Estimated by a model fitted to DFT

Q: What does ML-HSE06 give for a complex of Ca occupying one Hf site and Re on the Zr sublattice at nearest-neighbour separation in HfZrO4 (Pc) (an ordered alloy) (remark: shallow levels aren't counted)?
A: The -3/-4 charge-state transition energy above the VBM is 5.18 eV.

Task: estimate the surrogate HSE06 result for substitutional As on the Si site paired with an interstitial vanadium atom in alpha-quartz SiO2 (remark: shallow levels aren't counted).
Answer: transition level ε(0/+) measured from the VBM 4.54 eV

Task: estimate the estimated HSE06 result for zinc substituting for silicon paired with a vacant carbon site in 4H-SiC (P63mc) (remark: shallow levels aren't counted).
Answer: thermodynamic 0/-1 level above the valence band 2.46 eV

Task: estimate the surrogate HSE06 result for one Ti atom in place of a host Hf atom directly beside the W-on-Hf substitution in ferroelectric orthorhombic HfO2 (remark: shallow levels aren't counted).
Answer: (-5/-6) level measured from the valence band maximum 5.78 eV

Task: estimate the ML-predicted HSE06 result for F on O's site next to Sr on Ga's site in β-Ga2O3 (remark: shallow levels aren't counted).
Answer: transition level above valence band (+1/0) 0.57 eV

Q: What does estimated HSE06 give for F on O's site next to Li on Zr's site in baddeleyite (ZrO2) (remark: shallow levels aren't counted)?
A: The thermodynamic +1/0 level above the valence band is 0.84 eV.

Q: What does ML-HSE06 give for the Fe_Si substitutional defect immediately neighbouring a vacancy left by a missing Si atom in β-Si3N4 (remark: shallow levels aren't counted)?
A: The position of the -1/-2 level above the VBM is 1.69 eV.

Task: estimate the ML-estimated HSE06 result for a complex of gallium substituting for arsenic and potassium at a gallium site in zinc-blende GaAs (remark: shallow levels aren't counted).
Answer: location of ε(+1/0) above the valence band edge 0.29 eV